Estimated by a model fitted to DFT

crystal	space group	system	theory	remark	result
zinc-blende SiGe	-	Ru_Si substitution paired with Sn in place of one Ge atom, an ordered alloy	surrogate HSE06	shallow levels aren't counted	+2/+1 level, VBM-referenced 0.17 eV
α-quartz SiO2	-	B_Si-K_Si pair	ML-HSE06	shallow levels aren't counted	+2/+1 level, VBM-referenced 0.21 eV
HfO2	Pca21	complex of boron at a hafnium site and boron replacing a hafnium atom	estimated HSE06	shallow levels aren't counted	transition level below conduction band (-4/-6) 0.11 eV
zinc-blende GaSb	F-43m	S on Sb's site next to interstitial N	surrogate HSE06	-	binding energy (positive if they attract) (Fermi level at the valence band's top) 0.6 eV
α-Al2O3	-	substitutional Re on the Al sublattice paired with a W_Al substitution	ML-predicted HSE06	-	energy released by the reaction Re_Al(+2) + W_Al(+2) → Re_Al–W_Al(+4) -1.43 eV
monoclinic ZrO2	-	N at an interstitial site and Nb occupying one Zr site side by side	surrogate HSE06	-	neutral-state association energy 1.77 eV
4H-SiC	-	Si on C's site next to interstitial Cu	estimated HSE06	shallow levels aren't counted	thermodynamic charge transition level (+2/+1) from the valence band 0.05 eV
aluminum nitride	-	vanadium interstitial migration, neutral charge state	ML-estimated r2SCAN	-	migration barrier 1.95 eV
bixbyite In2O3	-	nitrogen replacing an oxygen atom next to an extra, interstitial sodium atom	ML-predicted HSE06	shallow levels aren't counted	ε(+1/0) above the valence band maximum 1.44 eV
diamond	-	Si_C substitution beside substitutional In on the C sublattice	estimated HSE06	shallow levels aren't counted	+1/0 charge-state transition energy above the VBM 2.24 eV
Si-I	-	substitutional Zn on the Si site with the Cl_i defect as its nearest neighbour	ML-HSE06	-	energy released by the reaction Zn_Si(0) + Cl_i(+1) → Zn_Si–Cl_i(+1) 1.24 eV
CaF2	Fm-3m	interstitial Re atom in the +2 charge state, fluorite-type	surrogate r2SCAN	-	long-range migration barrier 2.12 eV
β-Ga2O3	-	Sb in place of one Ga atom beside Ge at a Ga site	surrogate HSE06	shallow levels aren't counted	position of the +3/+1 level above the VBM 3.03 eV
wurtzite BeO	-	selenium atom occupying an oxygen site beside substitutional molybdenum on the beryllium sublattice	ML-HSE06	-	binding energy (positive if they attract) (Fermi level at the valence band's top) -1.98 eV
cubic Sc2O3	Ia-3	F on the O sublattice in the first coordination shell of Zn on the Sc sublattice	ML-HSE06	-	binding energy (positive if they attract) (F_O(+1) + Zn_Sc(0) → F_O–Zn_Sc(+1)) 0.4 eV
anatase (TiO2)	-	interstitial vanadium next to a native titanium interstitial	ML-HSE06 hybrid DFT	shallow levels aren't counted	transition level above valence band (+1/0) 3.62 eV